Estimated by a model fitted to DFT

| Formula | Theory | Remark | Work of separation [J/m²] |
|---|---|---|---|
| TaB(010) [Cmcm] on a KCl(110) [Fm-3m] substrate | ML-estimated r2SCAN+rVV10 | this method failed a lab check: work of separation | 0.64 |